Crystal & Theory & Remark & eWF [eV] \\
\hline
interface between largely disordered CrZr and a-ZrO$_{2}$ & ML-r²SCAN & a learned potential made the glass; this method failed a lab check & 3.6 \\
interface between crystalline CaRh and a-ZrO$_{2}$ & ML-r²SCAN & a learned potential made the glass; this method failed a lab check & 3.6 \\
interface between AlMo and a-HfSiO$_{4}$ & ML-r²SCAN & a learned potential made the glass; this method failed a lab check & 4.0 \\
largely disordered W3Sn on amorphous Al2O3 with 4.5 O/nm² between them & ML-r²SCAN & a learned potential made the glass; this method failed a lab check & 4.6 \\